Be₂Ni₇W₂O₂₀ (No. 147) by ML-r2SCAN+U and HSE06 -> ε_inf 6.22
Rh₂Sn (No. 62) by ML-DFT (r2SCAN) -> resistivity ρ at 300 K 49 μΩ-cm